Surrogate-model predictions

| Compound | Theory | Remark | Work of interfacial separation per unit area [J/m^2] |
|---|---|---|---|
| Y(0001) bonded to fluorite-structured CaF₂(111) | ML-estimated r²SCAN+rVV10 | this method failed a lab check: a work of adhesion's change between two substrates | 0.72 |